Estimates, from a fitted model

# ML-estimated Young's modulus [GPa]; ML-estimated volume per atom [Å³/atom]; ML-estimated heat of formation [eV per atom]; ML-estimated shear modulus G [GPa]
Ba0.42Ni4Sb9.45Sn2.55 100 23.2 -0.25 41.3
ordered K0.5Na1.5O 63 15.70 -1.40 25.1
RuCuSr 80 20.1 0.03 30.7
AgPrGe 120 22.2 -0.68 45.7
AlInZnS4 63 22.3 -1.06 24.4
Ba0.92Ni4Sb9.6Sn2.4 100 23.6 -0.31 41.5
WCo2B4 440 8.30 -0.34 180
Mn2.36Ru0.6Pt0.884Ni0.156 210 14.14 -0.32 83
Sn2Cr3 120 16.62 0.00 48.3
Ca2YCu3O7 (space group Pmmm) 170 11.78 -2.18 66
B2Ti0.73Zr0.27 555 9.01 -1.07 251
TaScO4 230 11.54 -3.52 87
NiMnAs 120 13.81 -0.36 45.7
LiH2SBrO3 24 13.85 -1.29 9.6
CrH3 150 6.75 0.09 62
DyHo2 64 31.1 -0.08 25.6
Ti2Nd2S7 90 20.5 -1.89 37.2
Al2Gd2BaO7 (space group I4/mmm) 240 12.03 -3.61 100
Mo0.38Fe2.62 230 12.18 0.03 88
In2Te0.1Rh3S1.9 140 17.73 -0.55 54
Zr2Dy3N2O3 230 14.09 -2.81 96
Mo5GeB2 360 12.71 -0.36 139
OsC2 490 9.44 0.23 212
GdSn6N6 (space group P6/mmm) 140 16.54 -0.20 56
Mo3SnS8 80 19.03 -0.76 33.7
Au2Cs (space group P6_3/mmc) 34 28.9 -0.29 12.4
Ir0.25Cd0.75 100 18.92 -0.04 34.5
Co2O3 290 8.95 -1.27 113
Al13O20 (space group I23) 420 8.57 -3.49 162
Ti0.65Ta0.11V0.192Fe0.048N 380 9.67 -1.54 155
Cr1.25Pt4.75P 210 14.58 -0.40 80
Pt4.01Rh1.99 250 14.58 0.01 96